CuSc3O6 (R-3, no. 148) by ML-r2SCAN => total (electronic + ionic) dielectric constant 18.4